compound; space group; case; theory; remark; result
BaSnO₃–LaIn₀.₅Al₀.₅O₃ heterointerface, pseudomorphic on AgTaO₃(001); -; -; an ML model of a dielectric-dependent hybrid + spin-orbit coupling; this method failed a lab check; conduction band offset Ec(second layer) − Ec(first layer) 3.24 eV
Ca₂IrNbO₆; P2₁; -; ML-r²SCAN; -; ΔHf -2.61 eV/atom
MgCd₂Se₂S; Cmc2₁; F_S defect, defect formation energy minimized over growth conditions; ML-r2SCAN+rVV10 with HSE06 band edges; further charges may be stable; formation energy for EF in the middle of the band gap 0.99 eV
ordered LaIn₀.₂₅Ga₀.₇₅SeS₂; Pnma; -; ML-r2SCAN+rVV10; -; electron effective mass 0.99 m₀
tetragonal GeO₂(101)/half-Heusler LiZnN(110) heterostructure; -; -; ML-r2SCAN+rVV10 with HSE06 band edges; -; valence band offset Ev(film) − Ev(substrate) -2.50 eV
P–Y–O–N glass (27.4 at.% P, 3.4 at.% Y, 60.2 at.% O and 9 at.% N); -; -; ML-r2SCAN with HSE06's shift; "a learned potential made the glass; this method failed a lab check"; predicted optical band gap (Tauc) 6.31 eV
orthorhombic SrRuO₃(100) contact to cubic Ge(111); -; -; ML-r2SCAN+rVV10 with HSE06 band edges; this method failed a lab check; n-SBH 0.77 eV
β-Al₀.₇₅In₀.₅Ga₀.₇₅O₃–β-Al₁.₅In₀.₂₅Ga₀.₂₅O₃ heterointerface, pseudomorphic on β-Al₀.₇₅Ga₁.₂₅O₃(010); -; -; an ML model of a dielectric-dependent hybrid + spin-orbit coupling; this method failed a lab check; valence band offset Ev(first layer) − Ev(second layer) 0.29 eV
cubic double perovskite strontium magnesium tungstate; -; -; ML-r²SCAN; -; B0 147 GPa
YB2 on BP(110); -; -; ML-r²SCAN; -; energy per unit interface area 1.53 J/m²
Ag₁₀Po₄O₁₃; P1̄; Va_Po defect; ML-HSE; further charges may be stable; acceptor level (-1/0) above Ev 0.66 eV
Nb₄Bi₅Pt₂Rh₃; P1̄; -; ML-r²SCAN; -; high-frequency relative permittivity 22.1